However they are worded, all statements below give machine-learned estimates of the named method's results, not calculations or measurements. Some random noise has been added.

Here the bulk-to-interface transfer energy (dopant energy at the best interface site minus that in the semiconductor) for the ruthenium interstitial sitting between the TaCr2 (relaxed from COD 1527318) film and the germanium(001) surface (remark: an idealized interface) is given by ML-estimated r2SCAN as -2.5 eV.
Q: What is the ML-estimated r2SCAN solute segregation energy (energy with the dopant at its preferred interface site less that with it in the semiconductor) for substitutional bismuth where Y5Ge3 meets germanium(111) (remark: an idealized interface)? A: -2.0 eV.
System: an extra ruthenium atom between lattice sites at the boundary between silicon(111) and a film of MgGa2 (remark: an idealized interface); functional: ML-estimated r2SCAN; bulk-to-interface transfer energy (dopant energy at the best interface site minus that in the semiconductor): -1.9 eV.
In ML-estimated r2SCAN, the segregation energy (negative when the best interface site is more stable than a site inside the semiconductor) associated with nitrogen at an interstitial site at the interface of germanium(110) with an overlayer of trinickel silicide (remark: an idealized interface) is -1.5 eV.
The segregation energy (energy change on moving the dopant from inside the semiconductor to its most stable interface site) that ML-estimated r2SCAN assigns to the amorphous Zr0.9Al0.1O1.95/silicon(001) interface with one zirconium atom in an interstitial position (remark: an idealized interface; a learned potential made the glass) is about -0.7 eV.
System: a single platinum interstitial at the silicon(001) face beneath a layer of amorphous ErLaO3 (remark: an idealized interface; a learned potential made the glass); functional: ML-estimated r2SCAN; interface segregation energy: -0.98 eV.
The ML-estimated r2SCAN functional places the solute segregation energy (energy with the dopant at its preferred interface site less that with it in the semiconductor) for phosphorus substituting for Si at the barium monogermanide/silicon(111) interface (remark: an idealized interface) at -1.5 eV.
The interfacial dopant segregation energy for the tungsten digermanide/silicon(111) interface with one tin atom in place of a host Si atom (remark: an idealized interface), according to ML-estimated r2SCAN, is -0.3 eV.
For reference, the ML-estimated r2SCAN interface segregation energy (referenced to the dopant inside the semiconductor, negative if the best interface site attracts it) for an interface between V3Ge and SiGe(110) containing substitutional arsenic (remark: an idealized interface) is -1.13 eV.
The ML-estimated r2SCAN prediction for the segregation energy per dopant atom of the fluorine interstitial located at the SiGe(001)/lanthanum monosilicide boundary (remark: an idealized interface) is -2.6 eV.
The ML-estimated r2SCAN result for the interface segregation energy (lowest-energy interface site minus semiconductor bulk site) of the Ca5Ge3/silicon(110) heterointerface hosting the zirconium interstitial (remark: an idealized interface) is about -0.97 eV.
